Approximate values from a learned model (not simulated directly)

With an ML model of a dielectric-dependent hybrid + SOC, we obtain for the SrHf₀.₅Sn₀.₅O₃–AgSbO₃ heterointerface on SrTiO₃(001) (remark: this method failed a lab check) an Ec(second layer) - Ec(first layer) of -4.04 eV. With an ML model of a dielectric-dependent hybrid + SOC, we obtain for the K₀.₅Na₀.₅Ta₀.₇₅Nb₀.₂₅O₃–BaSn₀.₅Ge₀.₅O₃ heterointerface on LSAT(001) (remark: this method failed a lab check) an Ec(second layer) - Ec(first layer) of -1.46 eV. Calculations on the PbHf₀.₅Ge₀.₅O₃–CaZrO₃ heterointerface on SrTiO₃(001) with an ML model of a dielectric-dependent hybrid + SOC (remark: this method failed a lab check) yield an Ec(second layer) - Ec(first layer) of 1.96 eV. Calculations on K0.5Ag0.5NbO3/KTa0.75Nb0.25O3 on GdScO3(001) with an ML model of a dielectric-dependent hybrid + SOC (remark: this method failed a lab check) yield an Ec(second layer) - Ec(first layer) of 0.32 eV. Calculations on the SrSnO₃–YGa₀.₂₅Lu₀.₇₅O₃ heterointerface on KTaO₃(001) with an ML model of a dielectric-dependent hybrid + SOC (remark: this method failed a lab check) yield an Ec(second layer) - Ec(first layer) of 2.66 eV. With an ML model of a dielectric-dependent hybrid + SOC, we obtain for the AgTaO₃–La₀.₅Y₀.₅Al₀.₂₅Sc₀.₇₅O₃ heterointerface on NdGaO₃(001) (remark: this method failed a lab check) an Ec(second layer) - Ec(first layer) of 2.58 eV. With an ML model of a dielectric-dependent hybrid + SOC, we obtain for the β-Al₀.₅In₀.₅GaO₃–β-AlIn₀.₅Ga₀.₅O₃ heterointerface on β-Al₀.₂₅Ga₁.₇₅O₃(001) (remark: this method failed a lab check) an Ec(second layer) - Ec(first layer) of 0.17 eV. With an ML model of a dielectric-dependent hybrid + SOC, we obtain for PbTiO3/AgNbO3 on BaTiO3(001) (remark: this method failed a lab check) an Ec(second layer) - Ec(first layer) of -0.45 eV. Calculations on the LaScO₃–PbTiO₃ heterointerface on BaZr₀.₂₅Ti₀.₇₅O₃(001) with an ML model of a dielectric-dependent hybrid + SOC (remark: this method failed a lab check) yield an Ec(second layer) - Ec(first layer) of -2.74 eV. Calculations on the KNbO₃–LaAl₀.₅In₀.₅O₃ heterointerface on Ba₀.₅Pb₀.₅TiO₃(001) with an ML model of a dielectric-dependent hybrid + SOC (remark: this method failed a lab check) yield an Ec(second layer) - Ec(first layer) of 3.27 eV. Calculations on the PbSn₀.₇₅Ti₀.₂₅O₃–SrHfO₃ heterointerface on KTaO₃(001) with an ML model of a dielectric-dependent hybrid + SOC (remark: this method failed a lab check) yield an Ec(second layer) - Ec(first layer) of 2.01 eV. Calculations on PbHf0.75Sn0.25O3/BaTiO3 on GdScO3(001) with an ML model of a dielectric-dependent hybrid + SOC (remark: this method failed a lab check) yield an Ec(second layer) - Ec(first layer) of -0.46 eV.